Estimated by a model fitted to DFT

| crystal | space group | case | theory | remark | result |
|---|---|---|---|---|---|
| garnet Y3Al5O12 | - | Pd_int in charge state +2 | surrogate r2SCAN | - | diffusion barrier 0.94 eV |
| GaN | - | vacancy-assisted Br on N sites (with V_N) in the +3 charge state, wurtzite | ML-estimated HSE06 | - | activation energy for migration 4.1 eV |
| HfO2 | Pca21 | Sc on Hf's site next to interstitial vanadium (V, which isn't a vacancy) | ML-estimated HSE | shallow levels aren't counted | (3+/2+) defect level below the bottom of the conduction band 5.8 eV |
| zinc-blende GaP | - | I_P-Te_P complex | surrogate HSE06 | - | binding energy (positive if they attract) (I_P(+2) + Te_P(+1) → I_P–Te_P(+3)) -0.69 eV |
| α-CaF2 | - | Al on Ca's site next to C on Ca's site | ML-HSE06 | - | association energy for Al_Ca(+1) + C_Ca(0) → Al_Ca–C_Ca(+1) 0.83 eV |
| InGaZnO4 | P2/m | interstitial Zn atom adjacent to Ba at a site normally held by Ga, an ordered alloy | ML-predicted HSE06 | - | binding energy (attraction positive) for Ba_Ga(-1) + Zn_i(+2) → Ba_Ga–Zn_i(+1) 1.26 eV |
| C54 TiSi2 | - | Sr_Ti–V_Ti pair | ML-estimated r2SCAN | - | migration barrier 3.8 eV |
| HfSiO4 | I41/amd | nearest-neighbour configuration of a single Sr atom replacing Si and the Al_Si substitutional defect | ML-estimated HSE06 | - | binding energy (Fermi level at the valence band's top) 0.32 eV |
| hexagonal La2O3 | P-3m1 | Mn_La-S_O pair | ML-predicted HSE06 | shallow levels aren't counted | thermodynamic +8/+7 level above the valence band 0.5 eV |
| ZnTe | - | P in interstitial configuration in the 0 charge state, zinc-blende | ML-HSE06 | - | migration energy 0.5 eV |
| 3C-SiC | - | single Sb atom replacing C with F on the C sublattice as its nearest neighbour | ML-HSE06 | - | binding energy (positive if they attract) (between neutral defects) 1.14 eV |
| alpha-Al2O3 | - | Fe on Al's site next to O on Al's site | surrogate HSE06 | - | fixed-charge binding energy for Fe_Al(-1) + O_Al(-2) → Fe_Al–O_Al(-3) 0.64 eV |
| germanium | - | complex of N on the Ge sublattice and the Na_Ge substitutional defect at nearest-neighbour separation | surrogate HSE06 | shallow levels aren't counted | ε(0/-1) measured down from the conduction band edge 0.49 eV |
| beta-Ga2O3 | C2/m | complex of Cu replacing a Ga atom and Si substituting for Ga | ML-HSE06 | - | fixed-charge binding energy for Cu_Ga(0) + Si_Ga(+1) → Cu_Ga–Si_Ga(+1) 0.26 eV |
| bixbyite Sc2O3 | - | calcium replacing a scandium atom paired with a N_O substitution | ML-HSE06 | shallow levels aren't counted | transition level below conduction band (0/-1) 3.38 eV |
| BeO | P63mc | vacancy-mediated Se diffusion, wurtzite, on O's site, paired with a vacancy of O, charge +2 | estimated HSE06 | - | migration barrier 3.06 eV |
| wurtzite ZnO | P63mc | Cl at an O site beside C on the O site | ML-estimated HSE06 | - | binding energy of the complex formed via C_O(-1) + Cl_O(+1) → C_O–Cl_O(0) 0.64 eV |
| diamond cubic Si | Fd-3m | B_Si-Li_i pair | ML-predicted HSE06 | - | association energy for B_Si(-1) + Li_i(+1) → B_Si–Li_i(0) 0.34 eV |
| HfZrO4 | Pc | O at a site normally held by Hf adjacent to substitutional Be on the Zr site, an ordered alloy | estimated HSE06 | shallow levels aren't counted | -3/-4 level below the conduction band minimum 2.07 eV |
| BAs | F-43m | Si_i^-2, zinc-blende | ML-r2SCAN | - | long-range migration barrier 1.53 eV |
| bixbyite In2O3 | - | P-on-In substitution and Br at a site normally held by O side by side | estimated HSE06 | - | charge-neutral pair binding energy 0.88 eV |
| wurtzite AlN | P63mc | first-neighbour pair formed by C on the N sublattice and an interstitial N atom | ML-estimated HSE06 | shallow levels aren't counted | transition level for +2/+1 relative to the VBM 1.57 eV |
| zircon (ZrSiO4) | - | nitrogen at the oxygen position adjacent to interstitial vanadium | ML-predicted hybrid DFT (HSE06) | shallow levels aren't counted | transition level ε(0/−1) measured from the VBM 5.67 eV |
| quartz (SiO2) | P3221 | Sr_Si substitution beside B on the Si site | ML-estimated HSE06 | - | binding energy for B_Si(-1) + Sr_Si(0) → B_Si–Sr_Si(-1) 1.89 eV |
| ZrN | - | substitutional Nb on the N sublattice diffusing with a N vacancy, rock-salt | ML-estimated r2SCAN | - | migration enthalpy 4.27 eV |
| GaAs | F-43m | Pd_int carrying total charge +2, zinc-blende | estimated r2SCAN | - | migration barrier 0.66 eV |
| cubic InP | F-43m | Cd substituting for In immediately neighbouring a single Ga atom replacing P | estimated HSE06 | - | energy lowering upon pairing, Cd_In(-1) + Ga_P(+1) → Cd_In–Ga_P(0) 0.77 eV |
| quartz-type GeO2 | - | interstitial B atom carrying total charge +1 | ML-HSE06 | - | kinetic barrier to long-range diffusion 1.31 eV |
| ZrO2 | - | interstitial Ru atoms in charge state +2, monoclinic | estimated r2SCAN | - | migration barrier 3.43 eV |
| tetragonal SrTiO3 | - | Si substituting for Ti beside Ga at a Ti site | surrogate HSE06 | shallow levels aren't counted | thermodynamic +1/-1 level above the valence band 0.45 eV |
| rhombohedral LiTaO3 | - | Pt_i^0 | ML-predicted r2SCAN | - | activation energy for migration 1.22 eV |
| β-Si3N4 | - | Sr_Si-Ti_Si pair | estimated HSE06 | shallow levels aren't counted | distance of the -2/-3 level below the conduction band 0.93 eV |